Surrogate-model predictions

compound  functional  remark  interfacial work of separation [J/m2]
B6O(10-11)/TiS2(0001) interface  ML-predicted r2SCAN+rVV10  -  1.46
Ce(111) on Ga-ended Ti2GaC(0001) (211 MAX structure)  ML-predicted r2SCAN+rVV10  this method has passed no lab check, and failed one on pairs that react  2.83
Rh(111) in contact with HfSi2(111) (C49 structure)  ML-predicted r2SCAN+rVV10  this method has passed no lab check, and failed one on pairs that react  4.93
La(111) on Pd2Si(11−21) (Fe2P structure)  ML-predicted r2SCAN+rVV10  this method has passed no lab check, and failed one on pairs that react  2.87
CoF2(100)/trigonal Si3N4(10-10) interface  ML-predicted r2SCAN+rVV10  -  1.86
HfS3(001)/TiNiSn(110) interface  ML-predicted r2SCAN+rVV10  -  1.49
cubic TaN(100)/HfO2(001) [Pbca] interface  ML-predicted r2SCAN+rVV10  this method failed a lab check: work of separation  2.23
TbZn(100)/Rb2SnCl6(100) interface  ML-predicted r2SCAN+rVV10  this method failed a lab check: work of separation  1.57